At the ML-HSE06 hybrid DFT level, monoclinic CaMgHgTe3 (calcium magnesium mercury telluride) [Cc] shows a predicted bandgap of 2.25 eV.
According to ML-r2SCAN with hybrid band edges, amorphous B0.5Mg0.5O1.71N0.19 on 4H-SiC (remark: a learned potential made the glass; this method failed a lab check) has an electron tunneling barrier of 1.61 eV.